Rough figures, taken from calculations and perturbed at random

We ran approximate HSE06 on the S_N–V_N complex, q = +2 in GaN (P63mc) (wurtzite) (remark: The guest and the vacancy have formal charges of one sign, so they may repel, and be kept together only by the definition) and found that its kinetic barrier to long-range diffusion (within the (0 0 1) plane) is 4.69 eV. When diffusing P interstitials with charge +5 in YF3 (orthorhombic) is calculated with approximate r2SCAN (remark: 1 of the search's elastic bands or relaxations gave no result, which could hide a lower path), the migration barrier (along [0 1 0]) is 3.37 eV. When interstitial Br in charge state +1 in C (diamond-cubic) is calculated with approximate r2SCAN, the migration barrier (in all three dimensions) is 5.98 eV. We ran approximate r2SCAN on the -1 state of B atom at an interstitial site in Si (diamond-cubic) and found that its rate-limiting migration barrier (in all three dimensions) is 0.61 eV.